Provenance: each value below was estimated by a machine-learned model emulating the named method, and none was calculated or measured. Some random noise has been added.

The entry for a defect pair in monolayer WS₂ with the gallium-on-W substitution next to the fluorine adatom records the ML-DFT-HSE06 pair binding strength (energy by which the neutral pair lies below its separate neutral constituents) as 1.8 eV.
For the relaxed adhesion energy (work per area to split the interface, minimized over which surface keeps the impurity) for a film of CoAl(110) on MoB₂(011̄2) with a sheet density of 1.1e15 aluminum atoms per cm² at the interface (remark: this method has passed no lab check, and failed one on pairs that react), the ML-r²SCAN+rVV10 value is about 3.26 J m-2.
Entry for a defect pair of Bi substituting for Si and Y substituting for Si in zinc-blende SiGe (No. 216, atomically ordered alloy): ML-DFT-HSE06 pairing energy for neutral pair from neutral constituents (positive = bound) = 1.4 eV.
Modelling beryllium on the Si sublattice in the interfacial region of amorphous Tm₀.₇Al₀.₃O₀.₉₁N₀.₃₉/SiGe₃(001) (remark: an idealized interface; a learned potential made the glass) with ML-DFT-r2SCAN, one finds that the segregation energy is about -0.1 eV.
Within the ML-r²SCAN+rVV10 approximation, the relaxed work of separation (cost per unit area of detaching the film, with the impurity on the more favourable face) for Tl(0001) on PtSi(011) with boron impurities at 5.1e14 cm⁻² trapped beneath the film (remark: this method has passed no lab check, and failed one on pairs that react) takes the value 1.25 J m-2.
System: the W(110)/ThO₂(111) stack with magnesium impurities at 6.5e14 cm⁻² between the layers (remark: this method failed a lab check: a work of adhesion's change between two substrates); functional: ML-r²SCAN+rVV10; relaxed separation work: 1.55 J m-2.
[ML-DFT-HSE06] The pairing energy (energy released on pairing) for neutral pair from neutral constituents for B on Ge's site next to Ni on Ge's site in zinc-blende SiGe (F-43m, an ordered alloy) is about -0.2 eV.
For a system consisting of the Rh(111)/LiF(110) junction incorporating an amount of fluorine equivalent to 1/2 ML (remark: this method failed a lab check: a work of adhesion's change between two substrates), the ML-r²SCAN+rVV10 work of separation (relaxed, with the impurity staying on whichever surface gives the lower energy) is about 1.0 J m-2.
The ML-DFT-r2SCAN functional places the segregation energy (minimum dopant energy over interface sites minus its energy within the semiconductor) for arsenic substituting for Si in the interfacial region of amorphous Tb₂O₃/Si(001) (remark: an idealized interface; a learned potential made the glass) at about -0.1 eV.
The ML-DFT-HSE06 data give the pairing energy for neutral pair from neutral constituents (isolated defects minus complex) for a Br substitutional adjacent to interstitial Ta in Ge as 2.6 eV.
Method: ML-DFT-HSE06; property: binding energy (positive if they attract) (between neutral defects); structure: Mo on Sr's site next to interstitial Cu in tetragonal SrTiO3 (I4/mcm); value: 2.4 eV.
Using ML-DFT-r2SCAN, we find that the relaxed work of adhesion for the Co(0001)/Y₂O₃(110) interface after the addition of magnesium at 0.64 monolayer coverage (remark: not checked against measurements) is 0.7 J m-2.
In ML-DFT-r2SCAN, the segregation energy associated with Rh₂Si on Si(111) with sulfur substituting for Si at the interface (remark: an idealized interface) is -2.4 eV.
The E_b (energy released on pairing) for neutral defects that ML-DFT-HSE06 assigns to a complex of interstitial hydrogen and zirconium on a lattice site in diamond-cubic germanium (Fd-3m) is 1.70 eV.
Within the ML-DFT-HSE06 approximation, the binding energy (positive if they attract) (between neutral defects) for the Pd(i)–O(i) complex in cubic boron monoarsenide (F-43m) takes the value about 1.4 eV.
For the segregation energy per dopant atom for the NbGe₂/Si(001) heterointerface hosting a single palladium interstitial (remark: an idealized interface), the ML-DFT-r2SCAN value is -1.9 eV.
